Calculated results with some random noise added

{"compound": "hexagonal BN", "system": "C_N-C_N pair", "method": "approximate HSE06", "neutral binding energy [eV]": 0.06}